Task: estimate the ML-r²SCAN+rVV10 result for 1L BiOCl/Ru(10-10).
Answer: unrelaxed work of separation W_sep 0.71 J/m2

Task: estimate the ML-r²SCAN result for the (010) facet of Th₂B₂C₃ in Pnnm, #58.
Answer: work function φ 3.05 eV

Task: estimate the ML-r²SCAN result for Sr₄OF₆ in P6₃mc, #186.
Answer: effective mass of a hole (m*h) 20.2 mₑ

Task: estimate the ML-r²SCAN+rVV10 result for SrZnBiH in P3m1.
Answer: effective mass of a hole (m*h) 0.258 mₑ

Task: estimate the ML-r²SCAN result for La₂ScNi₃Ge₄ in P-4m2, #115.
Answer: electron-phonon resistivity at 300 K 41.4 μΩ·cm

Q: What does ML-HSE06 give for non-crystalline Sr₀.₅₄Ge₀.₄₆O₁.₄₆ (remark: a learned potential made the glass)?
A: The estimated bandgap energy with band tails included is 4.62 eV.

Task: estimate the ML-HSE06 result for the point defect Hᵢ in Ag₂ScInO₄ in P-3m1, #164 (remark: further charges may be stable).
Answer: (1+/0) defect level above the top of the valence band 2.12 eV

Q: What does ML-HSE06 give for CaRe₃As₃Pd₃ in P-1, #2?
A: The estimated band gap is 0.00 eV.

Q: What does ML-r²SCAN+rVV10 give for Fm-3m VH2(111) on F-43m ScNiBi(110), fit 2 (remark: this method failed a lab check)?
A: The ideal work of separation (W_sep) is 1.66 J/m2.

Q: What does ML-r²SCAN+rVV10 give for Fm-3m RbI(100) on F-43m CdSe(110), fit 2 (remark: this method failed a lab check)?
A: The ideal work of separation (W_sep) is 0.25 J/m2.

Task: estimate the ML-r²SCAN result for the (111) surface of PdPtCuSb in F-43m.
Answer: work function φ 4.78 eV

Task: estimate the ML-r²SCAN+rVV10 with HSE06 band edges result for the hexagonal TaB₂(10-11)/α-Ge₃N₄(10-10) contact (remark: this method failed a lab check).
Answer: ΦBn 1.74 eV

Q: What does ML-r²SCAN with HSE06 band edges give for the point defect V_La in LaY₂O₄I in P4/mmm, #123 (in the growth regime where the defect forms most readily) (remark: further charges may be stable)?
A: The formation energy with the Fermi level at midgap is 2.01 eV.

Task: estimate the ML model of a dielectric-dependent hybrid+SOC result for the β-Ga₁.₇₅In₀.₂₅O₃/β-Ga₁.₂₅Al₀.₇₅O₃ heterojunction (substrate: β-Al₀.₇₅In₀.₂₅GaO₃(001)) (remark: this method failed a lab check).
Answer: barrier height for holes going from β-In₀.₂₅Ga₁.₇₅O₃ to β-Al₀.₇₅Ga₁.₂₅O₃ 0.04 eV

Task: estimate the ML-RPBE result for the (11-20) surface of La3AsS6 in R3m.
Answer: ΔE_H (RPBE) 0.44 eV

Q: What does ML-r²SCAN+rVV10 with HSE06 band edges give for the rhombohedral CdCl₂(0001)/orthorhombic Ag₂BaSnSe₄(001) heterointerface?
A: The barrier height for holes going from CdCl₂ to Ag₂BaSnSe₄ is -4.00 eV.

Q: What does ML-r²SCAN+U give for Sr2VO4Br in Pbcm?
A: The estimated band gap is 3.82 eV.

Q: What does ML-r²SCAN+rVV10 give for 1L ZrS₃/Ni(100)?
A: The unrelaxed work of separation W_sep is 3.82 J/m2.

Q: What does ML-r²SCAN give for ordered Mg₀.₇₅Zn₀.₂₅Se in P-43m, #215?
A: The r2SCAN high-frequency relative permittivity is 4.66.

Q: What does ML-r²SCAN+rVV10 with HSE06 band edges give for the tetragonal SrO₂(001)/trigonal Se(10-10) heterointerface, coincidence cell 2?
A: The barrier height for holes going from SrO₂ to Se is -0.68 eV.

Q: What does ML-HSE06 give for Cs₃SbTe₄ in Pnma, #62?
A: The estimated band gap is 1.61 eV.

Q: What does ML-r²SCAN give for the (121) facet of Ca₃Mg₃Cr₄Bi₈O₃₈ in P-1, #2?
A: The surface formation energy is 0.66 J/m2.

Task: estimate the ML-r²SCAN result for Lu₅S₂O₁₂ in C2/m, #12.
Answer: effective mass of a hole (m*h) 7.1 mₑ

Q: What does ML-r²SCAN give for non-crystalline Si₀.₆₆Al₀.₁₄Sr₀.₁₁B₀.₀₉O₁.₇₇₅ (remark: a learned potential made the glass)?
A: The static dielectric constant ε0 is 5.27.

Q: What does ML-r²SCAN+rVV10 with HSE06 band edges give for the cubic ZrRh₃(110)/cubic InAs(110) contact, coincidence cell 2 (remark: this method failed a lab check)?
A: The ΦBn is -0.26 eV.

Q: What does ML-HSE06+SOC give for the GaP/Sn₀.₀₃₁₂₅Ge₀.₉₆₈₇₅ heterojunction (substrate: GaAs(110)) (remark: this method failed a lab check)?
A: The barrier height for electrons going from GaP to Ge₀.₉₆₈₇₅Sn₀.₀₃₁₂₅ is -0.17 eV.

Q: What does an ML model of a learned potential give for amorphous Al55Si36Sc6Mg3 oxide?
A: The density is 2.67 g/cm^3.

Task: estimate the ML model of a dielectric-dependent hybrid+SOC result for β-Al0.25In0.25Ga1.5O3/β-Al1.5In0.5O3 on β-Ga2O3(001) (remark: this method failed a lab check).
Answer: barrier height for holes going from β-Al₀.₂₅In₀.₂₅Ga₁.₅O₃ to β-Al₁.₅In₀.₅O₃ 0.29 eV

Q: What does ML-r²SCAN give for the neutral point defect V_C in Co₂AlC in P6₃/mmc, #194 (C-rich chemical potentials)?
A: The defect formation enthalpy ΔHf is -0.06 eV.

Task: estimate the ML-HSE06 result for Zn on Fe's site in KLu3Fe3Ag2O9 in Cmcm (remark: further charges may be stable).
Answer: (1+/0) defect level above the top of the valence band 0.72 eV

Task: estimate the ML-r²SCAN result for In₂AsP(001) with a ScP overlayer.
Answer: interfacial energy 0.73 J/m2

Q: What does ML-r²SCAN give for BiAsS3 in P21/c?
A: The estimated band gap is 1.72 eV.